Neural-network predictions for possibly hypothetical materials (not first-principles results).

[ML-r2SCAN+rVV10 with HSE06 band edges] SiCO₄ (No. 164), silicon self-interstitial, growth conditions giving the lowest defect formation energy (remark: further charges may be stable): formation energy with the Fermi level at midgap = 7.1 eV
[an ML model of the study of a defect (r2SCAN, against HSE06's band edges)] CuInSe2 (I-42d), interstitial Na (remark: further charges may be stable): defect formation energy at mid-gap under the most favorable growth conditions = 1.1 eV
[an ML model of the study of a defect (r2SCAN+rVV10, against HSE06's band edges)] CuSi₂N₃ (No. 36), substitutional carbon on the nitrogen site (remark: further charges may be stable): defect formation energy at mid-gap under the most favorable growth conditions = 1.6 eV
[an ML model of the study of a defect (r2SCAN, against HSE06's band edges)] Rb2CdSiSeS3 (Cm), Al on Si's site (remark: further charges may be stable): defect formation energy at mid-gap under the most favorable growth conditions = 0.0 eV
[an ML model of the study of a defect (r2SCAN, against HSE06's band edges)] HfO₂ (No. 29), interstitial copper (remark: further charges may be stable): defect formation energy at mid-gap under the most favorable growth conditions = 3.8 eV
[ML-r2SCAN with HSE06 band edges] LiZn3GaS5 (P1), Si on Ga's site, in the growth that favours it most (remark: further charges may be stable): formation energy with the Fermi level at midgap = 0.1 eV
[an ML model of the study of a defect (r2SCAN, against HSE06's band edges)] ZnP2 (P21/c), interstitial B (remark: further charges may be stable): defect formation energy at mid-gap under the most favorable growth conditions = 3.6 eV
[an ML model of the study of a defect (r2SCAN, against HSE06's band edges)] Bi₂O₂S (No. 139), interstitial hydrogen (remark: further charges may be stable): defect formation energy at mid-gap under the most favorable growth conditions = 0.6 eV
[ML-r2SCAN+rVV10 with HSE06 band edges] ZrSc₂Ag₂S₆ (No. 162), substitutional fluorine on the sulfur site, growth conditions giving the lowest defect formation energy (remark: further charges may be stable): formation energy with the Fermi level at midgap = 1.0 eV
[ML-r2SCAN with HSE06 band edges] tilasite (CaMgAsO₄F), substitutional lanthanum on the calcium site, growth conditions giving the lowest defect formation energy (remark: further charges may be stable): formation energy with the Fermi level at midgap = -0.4 eV
[ML-r2SCAN+rVV10 with HSE06 band edges] Ge₈Te₇O (No. 160), oxygen self-interstitial, growth conditions giving the lowest defect formation energy (remark: further charges may be stable): formation energy with the Fermi level at midgap = 0.9 eV
[ML-r2SCAN with HSE06 band edges] Nb₂O₅ (No. 15), substitutional nitrogen on the oxygen site, growth conditions giving the lowest defect formation energy (remark: further charges may be stable): formation energy with the Fermi level at midgap = 2.4 eV